Machine-learning estimates, not calculations

With ML-estimated HSE, we obtain for a substitutional Ga impurity at the Si site next to a substitutional Zn impurity at the Si site in zinc-blende Si₀.₅Ge₀.₅ (ordered arrangement of the alloy atoms) (remark: shallow levels aren't counted) a (3-/2-) triple acceptor level above the valence band of 0.75 eV.

With ML-estimated HSE, we obtain for a substitutional Fe impurity at the Al site next to a substitutional Re impurity at the Al site in corundum (alumina) (remark: shallow levels aren't counted) a (3-/2-) triple acceptor level above the valence band of 7.57 eV.

Calculations on Be on Ge's site next to Sr on Ge's site in alpha-quartz GeO2 in P3121 with estimated HSE (remark: shallow levels aren't counted) yield a (0/+) donor level above the valence band of 1.19 eV.

Calculations on a substitutional Zr impurity at the Be site next to a F interstitial defect in α-beryllium oxide with ML-predicted HSE (remark: shallow levels aren't counted) yield a (5-/3-) transition level above the valence band of 9.21 eV.

With ML-HSE, we obtain for Ti on Zr's site next to interstitial Ni in ZrSiO4 in I41/amd (remark: shallow levels aren't counted) an acceptor ionization energy (-/0) of 4.17 eV.

Calculations on Re on B's site next to Y on B's site in h-BN in P63/mmc with surrogate HSE (remark: shallow levels aren't counted) yield a (+/2+) double donor level above the valence band of 1.99 eV.

Calculations on a substitutional S impurity at the O site next to a Be interstitial defect in monoclinic hafnium oxide with ML-estimated HSE (remark: shallow levels aren't counted) yield a (4+/6+) transition level above the valence band of 1.09 eV.

With ML-estimated HSE, we obtain for a substitutional B impurity at the Si site next to a substitutional Li impurity at the Si site in α-quartz silica in P3₂21, trigonal (remark: shallow levels aren't counted) a (3-/2-) triple acceptor level above the valence band of 4.64 eV.

With ML-predicted HSE, we obtain for In at a substitutional site next to a Be interstitial defect in diamond cubic silicon in Fd3̄m, cubic (remark: shallow levels aren't counted) a (-/+) transition level above the valence band of 1.03 eV.

With ML-estimated HSE, we obtain for a substitutional As impurity at the N site next to a substitutional Zr impurity at the Ga site in wurtzite gallium nitride in P6₃mc, hexagonal (remark: shallow levels aren't counted) a (+/2+) double donor level above the valence band of 0.03 eV.

Calculations on a substitutional Al impurity at the Ca site next to a substitutional C impurity at the F site in α-calcium fluoride with ML-estimated HSE (remark: shallow levels aren't counted) yield a (2-/-) double acceptor level above the valence band of 9.34 eV.

Calculations on a substitutional Mo impurity at the Si site next to a substitutional Ti impurity at the Si site in zircon-type hafnium silicate with surrogate HSE (remark: shallow levels aren't counted) yield a (4-/3-) transition level above the valence band of 7.19 eV.

Calculations on As at a substitutional site next to Fe at a substitutional site in diamond (carbon) with ML-estimated HSE (remark: shallow levels aren't counted) yield a (+/2+) double donor level above the valence band of 0.37 eV.

With estimated HSE, we obtain for In on Zr's site next to Mg on Zr's site in monoclinic ZrO2 in P21/c (remark: shallow levels aren't counted) a (0/+) donor level above the valence band of 0.57 eV.

With estimated HSE, we obtain for a substitutional Ga impurity at the La site next to a Na interstitial defect in hexagonal lanthanum oxide in P3̄m1, trigonal (remark: shallow levels aren't counted) a (+/2+) double donor level above the valence band of 0.42 eV.

Calculations on a substitutional In impurity at the Zn site next to a N interstitial defect in B4 zinc oxide with ML-HSE (remark: shallow levels aren't counted) yield a (+/2+) double donor level above the valence band of 0.41 eV.

Calculations on a substitutional Fe impurity at the Ga site next to a Mn interstitial defect in beta-gallium oxide in C2/m, monoclinic with surrogate HSE (remark: shallow levels aren't counted) yield a (0/+) donor level above the valence band of 3.29 eV.

With surrogate HSE, we obtain for a substitutional N impurity at the Te site next to a missing Te atom in cubic cadmium telluride (remark: shallow levels aren't counted) a (-/+) transition level above the valence band of 1.33 eV.

With estimated HSE, we obtain for a substitutional Fe impurity at the Ga site next to a substitutional Ni impurity at the Ga site in cubic gallium arsenide (remark: shallow levels aren't counted) an acceptor ionization energy (-/0) of 0.32 eV.

Calculations on Zn on Al's site next to Zr on Al's site in wurtzite AlN in P63mc with surrogate HSE (remark: shallow levels aren't counted) yield a (0/+) donor level above the valence band of 0.4 eV.

With estimated HSE, we obtain for Ga on C's site next to interstitial O in 4H-SiC in P63mc (remark: shallow levels aren't counted) an acceptor ionization energy (-/0) of 1.84 eV.

Calculations on Si on Y's site next to Sn on Y's site in cubic Y2O3 in Ia-3 with surrogate HSE (remark: shallow levels aren't counted) yield a (4-/3-) transition level above the valence band of 5.62 eV.

Calculations on I at a substitutional site next to a Co interstitial defect in diamond-cubic germanium in Fd3̄m, cubic with ML-predicted HSE (remark: shallow levels aren't counted) yield a (+/2+) double donor level above the valence band of 0.62 eV.

With estimated HSE, we obtain for a substitutional Mg impurity at the La site next to a substitutional Si impurity at the Al site in rhombohedral perovskite lanthanum aluminate (remark: shallow levels aren't counted) a (0/+) donor level above the valence band of 0.28 eV.

With estimated HSE, we obtain for Mg on Si's site next to O on N's site in Si2N2O in Cmc21 (remark: shallow levels aren't counted) a (0/+) donor level above the valence band of 0.59 eV.

Calculations on a substitutional Nb impurity at the Ga site next to a substitutional Zn impurity at the In site in CuAu-I ordered In₀.₅Ga₀.₅As in P4̄m2, tetragonal (ordered arrangement of the alloy atoms) with ML-predicted HSE (remark: shallow levels aren't counted) yield a (-/+) transition level above the valence band of 0.58 eV.

With ML-HSE, we obtain for Mn on Hf's site next to a vacancy of Hf in HfZrO4 in Pc (an ordered alloy) (remark: shallow levels aren't counted) a (0/+) donor level above the valence band of 1.03 eV.

Calculations on As on Cu's site next to Cl on O's site in Cu2O in Pn-3m with ML-estimated HSE (remark: shallow levels aren't counted) yield a (0/+) donor level above the valence band of 1.32 eV.